| formula | symmetry | theory | result |
|---|---|---|---|
| AsAu$_6$In | P4/mmm, tetragonal | ML-r²SCAN | smallest principal Drude plasma energy ħω_p 5.29 eV |
| Ag$_3$BiTe$_3$ | R$\bar{3}$, rhombohedral | ML-r2SCAN+rVV10 | largest frequency gap in the phonon band structure 2 1/cm |